Estimates, from a fitted model

# ML-estimated band gap [eV]; ML-estimated bulk modulus [gigapascals]; ML-estimated Debye temperature [K]
Li2SnHgSe4, 1.5 34.9 190
NaCoH2N3O7, 3.1 24.9 300
Sr0.25Mg0.75O, 6.1 130 650
Sr0.8Ca0.2MnO3, 1.9 148 530
Na4Mg(GeS3)2, 3.1 34.3 290
Ga0.96Sb0.04Se, 2.0 36.5 220
P(ClO3)3, 5.7 14.4 230
Ba3YbInS6, 2.5 50 230
GeTa1.12P2.88S8, 1.8 20.4 230
H2PbC2O2N2Cl2, 4.1 21.8 210
Ba0.7Cd0.3La2Se4 [I-42d, No. 122], 2.2 55 220
V2.88Ti0.12O5, 0.46 200 610
Sn2SbS1.9Se0.1I3, 1.6 19.9 150
Rb4Cu4Br10O [C2/c], 1.6 14.4 130
Ce0.8Sn0.2O2, 3.0 186 440
SrLi2ZrSe4, 2.3 37.8 250
CsNd3Nb4O15, 4.0 115 380
V2Pb2W2O11, 1.9 75 300
In8S0.55Te14.45, 1.0 22.9 160
NaLa0.3Sm0.7Se2, 2.7 38.2 230
RbSiB3O7, 7.3 56 550
Ga0.5B0.5N, 4.8 251 860
Ba0.94Sr0.06TbO3, 4.3 119 360
AsBi3O7 [P-1], 3.0 71 250